Q: What does ML-r²SCAN+rVV10 with HSE06 band edges give for Mg_U in Na2Cu2USe4 (C2/m) (remark: further charges may be stable)?
A: The transition level ε(−1/0) measured from the VBM is 0.26 eV.

Task: estimate the ML-DFT (r2SCAN) result for neutral V_O in Cu2SiO3 (P212121) (oxygen chemical potential at its upper limit).
Answer: E_form 4.19 eV